Within ML-DFT (r2SCAN), the (010) face of Rb₂Ge₉S₄O₁₉ (P1̄) is found to have an E_vac − E_VBM of 5.50 eV.
Within ML-r2SCAN+rVV10 with HSE06 band edges, F-43m CdS(100) on Fm-3m PbSe(100) is found to have a hole barrier from CdS into PbSe of -1.43 eV.
AuAlLiCs (F4̄3m) was studied in ML-r2SCAN, quasi-harmonic to first order, where its mean linear thermal expansion coefficient at 300 K from r2SCAN equals 27.9 ×10⁻⁶ K⁻¹.
Within ML-DFT (r2SCAN), TiSi on O-terminated diamond(111) is found to have a γ_int of -5.18 J m⁻².
C₉H₁₅FN₂Se₃ (P2/m) was studied in ML-r2SCAN+rVV10, where its conduction-band effective mass equals 2.32 m_0.
AgMn2LaTe4 (I-42m) (at 300 K) was studied in ML-r2SCAN+rVV10, where its lattice thermal conductivity without isotope scattering equals 0.79 W/mK.
1L-α-In₂Se₃ (tetrahedral In down) in contact with Au (111) was studied in ML-r2SCAN+rVV10, where its work of separation without relaxation equals 0.51 J m⁻².
Cs3CuSe2F2 (Immm) was studied in ML-hybrid DFT (HSE06), where its estimated energy gap equals 1.53 eV.
GaSc₃Ba₂Si₄O₁₆ (Cm) (temperature: 300 K) was studied in ML-DFT (r2SCAN), where its lattice thermal conductivity without isotope scattering equals 3.3 W/mK.
BeNiY₂Si₂ (Pmm2) was studied in ML-DFT (r2SCAN), where its plasma energy ħω_p equals 3.56 eV.
BaCa6Ga2Sb4Pt5 (C2/m) was studied in ML-DFT (r2SCAN), where its E_form equals -1.08 eV/atom.
Within ML-r2SCAN with HSE06 band edges, Y_Ca in titanite-type TaAlCaO₅ (remark: further charges may be stable) is found to have a (+1/0) thermodynamic transition level above the valence band edge of 4.95 eV.
Within ML-DFT (r2SCAN), the (11̄0) face of W₈YCu₄Bi₃O₃₂ (P1̄) is found to have an E_vac − E_VBM of 5.45 eV.
Zr₃Y₂Ge₄ (Pmmm) was studied in ML-DFT (r2SCAN), where its E_form equals -0.91 eV/atom.
Within ML-DFT (r2SCAN), AlMgK₅HF₉ (Imma) is found to have a hole effective mass mp* of 9.7 m_0.
Within an ML model of a dielectric-dependent hybrid+SOC, PbHf0.5Ti0.5O3/PbSnO3 on SrHf0.75Ti0.25O3(001) (remark: this method failed a lab check) is found to have a hole barrier from PbHf₀.₅Ti₀.₅O₃ into PbSnO₃ of 0.36 eV.
O_P in GeP₂ (Pbam) (defect formation energy minimized over growth conditions) was studied in ML-r2SCAN+rVV10 with HSE06 band edges (remark: further charges may be stable), where its defect formation energy with EF halfway between the VBM and CBM equals 2.01 eV.
Within ML-DFT (r2SCAN), the (010) face of Ir₄RhY₂B₄ (Fmmm) is found to have a workfunction of 3.48 eV.
Within an ML model of the study of a defect (r2SCAN, against HSE06's band edges), Hᵢ in Hf₃Ca₂O₈ (C2/m) (remark: further charges may be stable) is found to have a defect formation energy for a midgap Fermi level, minimized over the allowed atomic chemical potentials of 0.63 eV.
Mg₃TeO₄ (P1) was studied in ML-r2SCAN+U, where its estimated energy gap equals 1.46 eV.
Within ML-DFT (r2SCAN), the (001) face of PdCuO₂ (Pmmm) is found to have a workfunction of 5.59 eV.
ZnCd₂Se₂S (Cmc2₁) was studied in ML-DFT (r2SCAN), where its hole effective mass mp* equals 0.92 m_0.
Within ML-r2SCAN+rVV10, VSc₂Te₅ (R3̄m) is found to have an estimated energy gap of 0.00 eV.
Si0.71875Ge0.28125/Si0.46875Ge0.53125 on Si0.75Ge0.25(001) was studied in ML-HSE06+SOC (remark: this method failed a lab check), where its electron barrier from Si₀.₇₁₈₇₅Ge₀.₂₈₁₂₅ into Si₀.₄₆₈₇₅Ge₀.₅₃₁₂₅ equals 0.13 eV.